Predictions of a model fitted to DFT for real and hypothetical materials:

Calculations on SiO2/HfO2 (amorphous, oxide dipole layer with U/Ga = 75/25) with ML-DFT (r2SCAN) (remark: a learned potential made the glass; this method failed a lab check; the HfO2 is largely crystalline) yield a Vth change of -0.13 V.